Surrogate-model predictions

cubic V3Ge (110) with a cubic HfC (100) overlayer
functional: ML-r2SCAN+rVV10
W_sep: 3.6 J m⁻²

Pd (001) on top of LaScO3 (010)
functional: ML-r2SCAN+rVV10
remark: this method failed a lab check: a work of adhesion's change between two substrates
W_sep: 1.5 J m⁻²

P63/mcm Zr5Ge3(10-10) on I-42d CuInSe2(110)
functional: ML-r2SCAN+rVV10
remark: this method failed a lab check: work of separation
W_sep: 2.5 J m⁻²

cubic Ca (100) with a Cu3Au-type HfIr3 (100) overlayer
functional: ML-r2SCAN+rVV10
W_sep: 3.3 J m⁻²

cubic Cu3NbSe4 (110) with a hexagonal LaZn5 (10-10) overlayer
functional: ML-r2SCAN+rVV10
remark: this method failed a lab check: work of separation
W_sep: 1.7 J m⁻²

F-43m GaP(111)A on F-43m ZnS(111)A
functional: ML-r2SCAN+rVV10
W_sep: 1.1 J m⁻²

I4/mcm W2B(211) on P4/nmm LaCuOS(001)
functional: ML-r2SCAN+rVV10
remark: this method failed a lab check: work of separation
W_sep: 2.7 J m⁻²

β-Co (110) with a hexagonal TiSe (10-10) overlayer
functional: ML-r2SCAN+rVV10
W_sep: 2.8 J m⁻²

hexagonal Hf (0001) with a monoclinic NbSb2 (20-1) overlayer
functional: ML-r2SCAN+rVV10
W_sep: 3 J m⁻²

K (110) on top of W2C (111)
functional: ML-r2SCAN+rVV10
remark: this method has passed no lab check, and failed one on pairs that react
W_sep: 1.1 J m⁻²

trigonal CaZn2As2 (0001) with a rhombohedral Al2O3 (0001) overlayer
functional: ML-r2SCAN+rVV10
W_sep: 1 J m⁻²

trigonal Sc2C (01-11) with an AlB2-type ThNi2 (10-11) overlayer
functional: ML-r2SCAN+rVV10
W_sep: 2.4 J m⁻²

I41/amd MoB(001) on Im-3m Li(100)
functional: ML-r2SCAN+rVV10
W_sep: 2.1 J m⁻²

orthorhombic K2Se3 (110) with a L12 ScRh3 (100) overlayer
functional: ML-r2SCAN+rVV10
remark: this method failed a lab check: work of separation
W_sep: 2.1 J m⁻²

full-Heusler Co2FeAl (111) with a hexagonal WC (10-10) overlayer
functional: ML-r2SCAN+rVV10
W_sep: 4.6 J m⁻²

Pm-3m AuZn(110) on P63/mmc Tc(10-11)
functional: ML-r2SCAN+rVV10
W_sep: 3.7 J m⁻²